| crystal | space group | functional | estimated least direct gap [eV] |
|---|---|---|---|
| Se2SO3F6 | P1 | ML-HSE06 | 5.45 |
| HfYLiS4 | Imma | ML-r2SCAN+rVV10 | 1.65 |